Estimates, from a fitted model

tetragonal EuCu1.76N0.8O1.2 (I4/mmm, tetragonal) has an ML-estimated lattice constant a of approximately 4.528 Å.

GaNb3C2 has an ML-estimated volume modulus of approximately 204 GPa.

Zr0.97Sc0.03Os2 has an ML-estimated Debye temperature of approximately 336 K.

GdRbSiS4 has an ML-estimated melting point of approximately 1200 kelvin.